Surrogate-model predictions (not simulated directly).

We ran ML-r2SCAN on LaZr8Al4Ga2Co10 (P4/mmm) and found that its worst-axis resistivity scaling figure of merit ρ0 × λ is 70 ×10⁻¹⁶ Ω m². We ran ML-r2SCAN on Ca₈PdGa₂ intermetallic (C2/m) and found that its worst-axis resistivity scaling figure of merit ρ0 × λ is 48 ×10⁻¹⁶ Ω m². We ran ML-r2SCAN on Pd4AuAl (C2/m) and found that its worst-axis resistivity scaling figure of merit ρ0 × λ is 13 ×10⁻¹⁶ Ω m². We ran ML-r2SCAN on the lanthanum platinum antimonide LaPt₃Sb (I4mm) and found that its worst-axis resistivity scaling figure of merit ρ0 × λ is 22 ×10⁻¹⁶ Ω m². When BaCa3As8Pt4 (Pmmm) is calculated with ML-r2SCAN, the worst-axis resistivity scaling figure of merit ρ0 × λ is 144 ×10⁻¹⁶ Ω m². We ran ML-r2SCAN on the magnesium ruthenium iridium germanide MgRuIrGe (Pmmm) and found that its worst-axis resistivity scaling figure of merit ρ0 × λ is 14 ×10⁻¹⁶ Ω m². When TiNiPd₂ intermetallic (Cmcm) is calculated with ML-r2SCAN, the worst-axis resistivity scaling figure of merit ρ0 × λ is 46 ×10⁻¹⁶ Ω m². We ran ML-r2SCAN on Ba2Zn5As (I4mm) and found that its worst-axis resistivity scaling figure of merit ρ0 × λ is 70 ×10⁻¹⁶ Ω m². When the niobium titanium antimonide NbTiSb (I4/mmm) is calculated with ML-r2SCAN, the worst-axis resistivity scaling figure of merit ρ0 × λ is 34 ×10⁻¹⁶ Ω m². We ran ML-r2SCAN on Sr2InBi4Pt5 (R-3) and found that its worst-axis resistivity scaling figure of merit ρ0 × λ is 35 ×10⁻¹⁶ Ω m². We ran ML-r2SCAN on NiAu₈Zn₂ intermetallic (C2/m) and found that its worst-axis resistivity scaling figure of merit ρ0 × λ is 13 ×10⁻¹⁶ Ω m². We ran ML-r2SCAN on the strontium copper cobalt selenide SrCuCo₂Se₄ (Cmcm) and found that its worst-axis resistivity scaling figure of merit ρ0 × λ is 114 ×10⁻¹⁶ Ω m².